A fitted model's guesses for known or invented materials (not simulated directly)

Within ML-r2SCAN+rVV10 shifted to the HSE06 gap, C$_{4}$H$_{14}$F$_{2}$NO$_{8}$La in P2$_{1}$, no. 4 is found to have a birefringence Δn at long wavelengths of 0.0255. Within ML-DFT-r2SCAN, Ca$_{3}$Mg$_{2}$Rh$_{3}$ in P6$_{3}$/mcm, no. 193 is found to have an interband imaginary permittivity ε″ at 1.25 eV of 29.2.